Surrogate-model predictions

compound, method, remark, W_sep [J/m²]
TiO2(100) (P42/mnm) covered by YP(100), ML-estimated r2SCAN+rVV10, this method failed a lab check: work of separation, 0.64
BeAl2O4(100) covered by SrAg5(10-10), ML-estimated r2SCAN+rVV10, this method failed a lab check: work of separation, 2.6
P42/mnm RuO2(101) on P63/mmc AuSn(10-10), ML-estimated r2SCAN+rVV10, -, 1.38
BP(100) covered by YPd3(100), ML-estimated r2SCAN+rVV10, this method failed a lab check: work of separation, 3.49
MnIr(110) covered by CoGe(001), ML-estimated r2SCAN+rVV10, -, 4.27
orthorhombic BaTiO3(100) covered by SnWO4(010), ML-estimated r2SCAN+rVV10, -, 0.43
TbHg(110) covered by CoSi2(110), ML-estimated r2SCAN+rVV10, -, 3
TiN(001) on Ni2Si(100) (Co2Si structure), ML-estimated r2SCAN+rVV10, "this method has passed no lab check, and failed one on pairs that react", 2.08
Nb3S4(10-10) covered by MgCu2(110), ML-estimated r2SCAN+rVV10, -, 1.89
Ti3InN(100) covered by Nb3Sn(100), ML-estimated r2SCAN+rVV10, -, 3.42
Re(0001) on NaF(110) (rock salt type), ML-estimated r2SCAN+rVV10, this method failed a lab check: a work of adhesion's change between two substrates, 0.54
ZrS(001) covered by Ni(111), ML-estimated r2SCAN+rVV10, -, 2.05
Si2N2O(110) covered by Rb2SnCl6(100), ML-estimated r2SCAN+rVV10, -, 0.65
Fm-3m Co2FeAl(110) on F-43m CdS(110), ML-estimated r2SCAN+rVV10, this method failed a lab check: work of separation, 1.87
V(110) covered by hexagonal C(0001), ML-estimated r2SCAN+rVV10, -, 1.99
Cmcm YGe(010) on Pm-3m VIr3(100), ML-estimated r2SCAN+rVV10, -, 4.03